Machine-learning estimates, not calculations

| crystal | theory | remark | result |
|---|---|---|---|
| Pm-3m Fe4N(111) on P6/mmm TaB2(0001) | estimated r2SCAN+rVV10 | - | separation work 5.1 J m-2 |
| film of CrSi<sub>2</sub>(10-10) on YF<sub>3</sub>(010) | estimated r2SCAN+rVV10 | - | separation work 0.9 J m-2 |
| film of TmIn<sub>3</sub>(100) on BaSi<sub>2</sub>O<sub>5</sub>(100) | estimated r2SCAN+rVV10 | this method failed a lab check: work of separation | separation work 0.7 J m-2 |
| film of Ti<sub>3</sub>Al(0001) on MgPSe<sub>3</sub>(0001) | estimated r2SCAN+rVV10 | this method failed a lab check: work of separation | separation work 2.3 J m-2 |
| Pm-3m NdCd(111) on Pm-3m TbMg(111) | estimated r2SCAN+rVV10 | - | separation work 2.4 J m-2 |
| Fm-3m Li2O(111) on P63mc BeO(0001)B | estimated r2SCAN+rVV10 | - | separation work 2.1 J m-2 |
| film of MnSb(10-10) on Ta(110) | estimated r2SCAN+rVV10 | - | separation work 2.9 J m-2 |
| film of MnS(100) on NaRhO<sub>2</sub>(0001) | estimated r2SCAN+rVV10 | - | separation work 0.7 J m-2 |
| Pm-3m SrMg(111) on Fm-3m Rb2Se(111) | estimated r2SCAN+rVV10 | this method failed a lab check: work of separation | separation work 0.6 J m-2 |
| film of AuSn<sub>4</sub>(010) on Ga<sub>2</sub>Se<sub>3</sub>(010) | estimated r2SCAN+rVV10 | this method failed a lab check: work of separation | separation work 0.6 J m-2 |
| film of GeF<sub>2</sub>(100) on InBO<sub>3</sub>(10-14) | estimated r2SCAN+rVV10 | - | separation work 0.8 J m-2 |
| interface between K(110) and Ti-terminated tetragonal perovskite-structured PbTiO<sub>3</sub>(100) | estimated r2SCAN+rVV10 | this method failed a lab check: a work of adhesion's change between two substrates | ideal work of separation (W<sub>sep</sub>) 1.1 J m-2 |
| Al3Sc(111) on TaN(11−20) (ε-TaN structure) | estimated r2SCAN+rVV10 | this method has passed no lab check, and failed one on pairs that react | ideal work of separation (W<sub>sep</sub>) 2.2 J m-2 |
| film of Ba<sub>3</sub>P<sub>2</sub>O<sub>8</sub>(0001) on In<sub>6</sub>WO<sub>12</sub>(0001) | estimated r2SCAN+rVV10 | - | separation work 0.5 J m-2 |
| film of cubic ZrO<sub>2</sub>(110) on SrO(100) | estimated r2SCAN+rVV10 | - | separation work 0.8 J m-2 |
| film of Nb<sub>5</sub>Si<sub>3</sub>(110) on CuInTe<sub>2</sub>(110) | estimated r2SCAN+rVV10 | this method failed a lab check: work of separation | separation work 2.4 J m-2 |
| film of Pd<sub>7</sub>Se<sub>4</sub>(010) on W<sub>5</sub>Si<sub>3</sub>(101) | estimated r2SCAN+rVV10 | - | separation work 3.2 J m-2 |
| Pa-3 CuS2(100) on Cmcm SnSe(010) | estimated r2SCAN+rVV10 | this method failed a lab check: work of separation | separation work 0.5 J m-2 |
| Pm-3n Cr3Si(100) on Cmce Ga(001) | estimated r2SCAN+rVV10 | - | separation work 3.1 J m-2 |
| film of Ac(111) on Li<sub>2</sub>ZrF<sub>6</sub>(10-10) | estimated r2SCAN+rVV10 | this method failed a lab check: work of separation | separation work 0.3 J m-2 |
| film of NiF<sub>2</sub>(110) on FeSe<sub>2</sub>(101) | estimated r2SCAN+rVV10 | - | separation work 0.4 J m-2 |
| interface between Zr(0001) and MgB-terminated aluminium diboride-structured MgB<sub>2</sub>(10−14) | estimated r2SCAN+rVV10 | this method has passed no lab check, and failed one on pairs that react | ideal work of separation (W<sub>sep</sub>) 3.7 J m-2 |
| film of Pd(110) on CoSi<sub>2</sub>(110) | estimated r2SCAN+rVV10 | - | separation work 4.3 J m-2 |
| film of tetragonal YSi<sub>2</sub>(103) on Ti<sub>3</sub>AlC<sub>2</sub>(0001) | estimated r2SCAN+rVV10 | - | separation work 3.6 J m-2 |
| film of YSb(100) on OsSi(100) | estimated r2SCAN+rVV10 | this method failed a lab check: work of separation | separation work 2.3 J m-2 |
| R-3c Ni3C(01-12) on P63/mmc Tl(10-11) | estimated r2SCAN+rVV10 | - | separation work 2.4 J m-2 |
| Fm-3m Al(100) on Fdd2 Y3Ge5(011) | estimated r2SCAN+rVV10 | - | separation work 1.7 J m-2 |
| film of BaPd(111) on NiSi(111) | estimated r2SCAN+rVV10 | - | separation work 2.5 J m-2 |
| film of Hf<sub>5</sub>Si<sub>3</sub>(10-10) on HfO<sub>2</sub>(010) [Pbca] | estimated r2SCAN+rVV10 | this method failed a lab check: work of separation | separation work 2.8 J m-2 |
| film of tetragonal PbTiO<sub>3</sub>(100) on Cu<sub>2</sub>CdGeS<sub>4</sub>(010) | estimated r2SCAN+rVV10 | - | separation work 0.5 J m-2 |
| film of CuSe<sub>2</sub>(010) on Cu<sub>2</sub>CdSiS<sub>4</sub>(010) | estimated r2SCAN+rVV10 | this method failed a lab check: work of separation | separation work 0.3 J m-2 |
| interface between Cu(001) and scheelite-structured CaWO<sub>4</sub>(001) | estimated r2SCAN+rVV10 | this method failed a lab check: a work of adhesion's change between two substrates | ideal work of separation (W<sub>sep</sub>) 0.6 J m-2 |